Estimated by a model fitted to DFT

Crystal; Functional; Remark; Result
Os (10-10)/XeF3 (11-1) junction; estimated r2SCAN+rVV10; this method failed a lab check: work of separation; separation work 3.8 J/m2
Ta (110) deposited on Mo-terminated Mo3Si (110); estimated r2SCAN+rVV10; this method has passed no lab check, and failed one on pairs that react; ideal work of separation (W_sep) 4.87 J/m2
Ni2Si (001)/Pt2Ge (10-10) junction; estimated r2SCAN+rVV10; -; separation work 3.54 J/m2
R-3c LaCuO3(01-12) on I-42m Ag2ZnSnS4(001); estimated r2SCAN+rVV10; this method failed a lab check: work of separation; separation work 0.96 J/m2
I4/m Nb5Te4(100) on R-3m B(01-12); estimated r2SCAN+rVV10; this method failed a lab check: work of separation; separation work 1.99 J/m2
MnPt (110)/CaAgP (10-10) junction; estimated r2SCAN+rVV10; this method failed a lab check: work of separation; separation work 2.47 J/m2
Pb (111) deposited on LaOBr (001); estimated r2SCAN+rVV10; this method failed a lab check: a work of adhesion's change between two substrates; ideal work of separation (W_sep) 0.29 J/m2
Co2FeSi (110)/Cu3NbS4 (110) junction; estimated r2SCAN+rVV10; this method failed a lab check: work of separation; separation work 1.45 J/m2
P4/nmm LaOBr(001) on I-4 ZnAl2Te4(100); estimated r2SCAN+rVV10; -; separation work 0.15 J/m2
Nb3S4 (10-10)/AlF3 (10-14) junction; estimated r2SCAN+rVV10; this method failed a lab check: work of separation; separation work 1.01 J/m2
cubic HfO2 (111)/CsBr (110) junction; estimated r2SCAN+rVV10; -; separation work 0.39 J/m2
Sc5Ge3 (10-11)/MgAg (111) junction; estimated r2SCAN+rVV10; -; separation work 2.11 J/m2
Cu3Al (001)/B6P (01-12) junction; estimated r2SCAN+rVV10; this method failed a lab check: work of separation; separation work 2.91 J/m2
TbPO4 (100)/CaTiSiO5 (100) junction; estimated r2SCAN+rVV10; -; separation work 0.88 J/m2
NbRu (110)/MoO3 (100) junction; estimated r2SCAN+rVV10; this method failed a lab check: work of separation; separation work 2.42 J/m2
ScPd3 (110)/Ta2B (001) junction; estimated r2SCAN+rVV10; -; separation work 4.43 J/m2